# Learned estimates of DFT results for possibly hypothetical materials

formula  symmetry  system  theory  result
Sr3Ga2Se2O4  R-3m  at 300 K  ML-r²SCAN+rVV10  percentage share of four-phonon interactions in the scattering of heat-conducting phonons 8.3
Ag₃Sc₄Zr  Immm, orthorhombic  -  ML-DFT-r2SCAN  ρ 5.82 g/cm^3